# Machine-learning estimates for materials that may not exist

Formula & Symmetry & Method & Largest magnetic moment from the spin density integrated over an atomic sphere [Bohr magnetons] \\
\hline
LaMg2Cr3S8 & F-43m & ML-r2SCAN meta-GGA & 2.8 \\